Surrogate-model predictions

CuAu-type In0.5Ga0.5As, nearest-neighbor Sr_In–H_i pair, atomically ordered alloy
functional: estimated HSE06
binding energy (positive if they attract) (Fermi level at mid-gap): 0.6 eV

C (carbon) in Fd-3m, nearest-neighbor O_C–Cu_i pair
functional: ML-predicted HSE06
remark: shallow levels aren't counted
transition level above valence band (0/-1): 3.2 eV

monoclinic hafnium dioxide in P21/c, nearest-neighbor Nb_Hf–P_Hf pair
functional: ML-estimated HSE06
binding energy (positive if they attract) (Nb_Hf(0) + P_Hf(+1) → Nb_Hf–P_Hf(+1)): 0.16 eV

β-Ga2O3 in C2/m, I on O's site next to Zr on Ga's site
functional: ML-estimated HSE06
remark: shallow levels aren't counted
transition level above valence band (+3/+2): 0.39 eV

bixbyite scandium(III) oxide in Ia-3, interstitial tin (Sn_i) diffusion, neutral charge state
functional: ML-estimated r2SCAN
migration barrier: 1.27 eV

GaN (gallium mononitride), nearest-neighbor As_N–Y_Ga pair
functional: ML-HSE06
binding energy (positive if they attract) (between neutral defects): -0.37 eV

ceria (cerium(IV) oxide) in Fm-3m, nearest-neighbor Fe_i–Mn_i pair
functional: ML-predicted HSE06
remark: shallow levels aren't counted
transition level above valence band (+3/+2): 2.27 eV

rutile titanium(IV) oxide, nearest-neighbor S_O–Sn_Ti pair
functional: estimated HSE06
remark: shallow levels aren't counted
transition level above valence band (+2/0): 1.48 eV

hafnon (hafnium(IV) silicate), nearest-neighbor Ta_Hf–Ti_Si pair
functional: ML-estimated HSE06
remark: shallow levels aren't counted
transition level above valence band (+1/0): 4.14 eV

theta-Al2O3 in C2/m, Cl on O's site next to Mg on Al's site
functional: ML-estimated HSE06
binding energy (positive if they attract) (Cl_O(+1) + Mg_Al(-1) → Cl_O–Mg_Al(0)): 0.95 eV

cuprite dicopper oxide in Pn-3m, interstitial zinc (Zn_i) diffusion, neutral charge state
functional: surrogate r2SCAN
migration barrier: 0.4 eV

GaAs (gallium monoarsenide), nearest-neighbor Sr_Ga–F_i pair
functional: ML-HSE06
binding energy (positive if they attract) (Fermi level at the valence band's top): 0.71 eV

monoclinic zirconium oxide in P21/c, nearest-neighbor Nb_Zr–W_Zr pair
functional: estimated HSE06
binding energy (positive if they attract) (between neutral defects): 0.09 eV

alpha-quartz silicon(IV) oxide in P3221, nearest-neighbor I_O–Va_O pair
functional: estimated HSE06
binding energy (positive if they attract) (I_O(+1) + v_O(0) → I_O–v_O(+1)): 1.04 eV

AlAs (aluminium arsenide), tungsten–vacancy pair moving on the aluminum sublattice, 2- charge state
functional: ML-estimated r2SCAN
migration barrier: 2.25 eV

4H-carborundum, nearest-neighbor Al_Si–Cl_C pair
functional: estimated HSE06
binding energy (positive if they attract) (Al_Si(-1) + Cl_C(+1) → Al_Si–Cl_C(0)): 1.33 eV

InP (indium monophosphide), nearest-neighbor Ta_In–Va_P pair
functional: ML-predicted HSE06
binding energy (positive if they attract) (Ta_In(+2) + v_P(-1) → Ta_In–v_P(+1)): 1.11 eV

ZnSe (zinc monoselenide), interstitial sulfur (S_i) diffusion, neutral charge state
functional: ML-estimated r2SCAN
migration barrier: 0.78 eV

AlN (aluminium nitride), nearest-neighbor Mg_Al–Sb_Al pair
functional: ML-predicted HSE06
binding energy (positive if they attract) (Fermi level at the conduction band's bottom): -0.22 eV

BN in P63/mmc, Cr migration by the interstitial mechanism, hexagonal, charge 0
functional: ML-r2SCAN
migration barrier: 0.24 eV

ordered Hf0.5Zr0.5O2 in Pc, nearest-neighbor Al_Zr–In_Hf pair, atomically ordered alloy
functional: ML-predicted HSE06
binding energy (positive if they attract) (between neutral defects): 1.2 eV

bixbyite yttrium(III) oxide in Ia-3, interstitial sulfur (S_i) diffusion, 2- charge state
functional: surrogate r2SCAN
migration barrier: 1.61 eV

zincblende Si0.5Ge0.5 in F-43m, nearest-neighbor Ga_Si–Pt_Ge pair, atomically ordered alloy
functional: ML-predicted HSE06
binding energy (positive if they attract) (between neutral defects): 0.77 eV

zincblende zinc(II) sulfide, nearest-neighbor C_S–C_i pair
functional: ML-estimated HSE06
binding energy (positive if they attract) (C_S(0) + C_i(+2) → C_S–C_i(+2)): 2.84 eV